Predictions of a model fitted to DFT for possibly hypothetical materials (not simulated directly)

Formula, Space group, Case, Functional, Remark, Ionization energy [eV]
BaOF, "C2/m, monoclinic", "(110) surface, from the bulk band edges", ML-r²SCAN+rVV10, -, 4.15
Ba10Zn5As3P2N5, "P2_1/m, monoclinic", "(001) surface, from the bulk band edges", ML-r2SCAN, -, 1.87
Ca2Ge3O8, "P3m1, trigonal", "(0001) surface, from the bulk band edges", ML-r²SCAN+U, -, 3.69
K2ZnSn, "Cmcm, orthorhombic", "(100) surface, from the bulk band edges", ML-r2SCAN, -, 1.78
Bi2SiO5, "P-1, triclinic", "(-121) surface, from the bulk band edges", ML-HSE06, -, 7.07
CdInPS, "P3m1, trigonal", "(11-20) surface, from the bulk band edges", ML-HSE06, -, 5.89
In5TeP3S2, "P-1, triclinic", "(010) surface, from the bulk band edges", ML-r²SCAN+rVV10, -, 5.59
Ba2LuYS5, "Pnma, orthorhombic", "(011) surface, from the bulk band edges", ML-r²SCAN+rVV10, -, 4.75
Hg2Zn3SeS4, "I-4m2, tetragonal", "(100) surface, from the bulk band edges", ML-HSE06, -, 6.17
C3H10NO3P, P21, "(101) surface, from the bulk band edges", ML-HSE06, -, 7.31
ordered NaI0.5Cl0.5, "R-3m, rhombohedral", "(10-10) surface, from the bulk band edges", ML-HSE06, -, 6.32
LiSr2Co3O6, Fmmm, "(111) surface, from the bulk band edges", ML-r2SCAN, -, 3.97
Cs2NaInP2, "Ibam, orthorhombic", "(011) surface, from the bulk band edges", ML-HSE06, -, 3.36
Fe2BAs3O12, "P6_3/m, hexagonal", "(0001) surface, from the bulk band edges", ML-HSE06, -, 8.11
K4Mg3VF12, "Im-3m, cubic", "(110) surface, from the bulk band edges", ML-r2SCAN, -, 3.81
BaNiO2, "Cmcm, orthorhombic", "(110) surface, from the bulk band edges", ML-HSE06, -, 2.89
BaAg2SiS4, "I222, orthorhombic", "(001) surface, from the bulk band edges", ML-HSE06, -, 5.10
GdV3O9, "C2/m, monoclinic", "(11-2) surface, from the bulk band edges", ML-HSE06, -, 9.11
KGdO2, "R-3m, rhombohedral", "(10-14) surface, from the bulk band edges", ML-HSE06, -, 4.86
PaSbSe4, "C2/m, monoclinic", "(001) surface, from the bulk band edges", ML-r²SCAN+rVV10, -, 5.63
Sr2GaIrO6, "P2_1/c, monoclinic", "(10-2) surface, from the bulk band edges", ML-HSE06, -, 5.40
VAsO5, "Immm, orthorhombic", "(001) surface, from the bulk band edges", ML-HSE06, -, 9.42
Na2LiGaF6, "R-3m, rhombohedral", "(11-20) surface, from the bulk band edges", ML-r2SCAN, -, 9.63
Sr2KMoO6, "P-1, triclinic", "(100) surface, from the bulk band edges", ML-r2SCAN, -, 5.19
Ca20Be2Zn3Se15S10, "C2, monoclinic", "(30-1) surface, from the bulk band edges", ML-r²SCAN+rVV10, -, 5.12
Ca2NF, "I4_1/amd, tetragonal", "(001) surface, from the bulk band edges", ML-r2SCAN, -, 2.90
KNa3B3F13, "Pnma, orthorhombic", "(010) surface, from the bulk band edges", ML-HSE06, -, 10.39
SrIrF6, R-3, "(01-12) surface, from the bulk band edges", ML-r2SCAN, -, 6.92
C19H13ClO, Pc, "(010) surface, from the bulk band edges", ML-HSE06, -, 5.54
Y2CuB4O10, "P2_1/c, monoclinic", "(10-2) surface, from the bulk band edges", ML-r2SCAN, -, 6.13
Ho6PuO12, R-3, "(01-12) surface, from the bulk band edges", ML-HSE06, 4f levels left out, 5.80
Sr2ZrGeO6, "R-3, rhombohedral", "(40-41) surface, from the bulk band edges", ML-HSE06, -, 6.74